Surrogate-model predictions

beta-Si$_{3}$N$_{4}$, vacancy on the Si sublattice paired with a Zn-for-Si substitution (VSi–ZnSi) by ML-predicted HSE06 (remark: shallow levels aren't counted) -> ε(−1/−2) − E$_{v}$ 1.82 eV
cubic ZnS (space group F$\bar{4}$3m), Ti$_\text{i}$ migration, zinc-blende, 1+ charge state by ML-predicted r2SCAN -> migration barrier 1.3 eV
AlN, S-for-N substitution paired with a Mn-for-Al substitution (SN–MnAl) by surrogate HSE06 -> E$_{b}$ (neutral pair from neutral constituents, isolated defects minus complex) 4.03 eV
MgO, C-for-O substitution paired with a B-for-Mg substitution (CO–BMg) by ML-estimated HSE06 -> E$_{b}$ ((B$_\text{Mg}$–C$_\text{O}$)$^{•••}$ formed from B$_\text{Mg}^{•}$ + C$_\text{O}^{••}$, isolated defects minus complex) 2.84 eV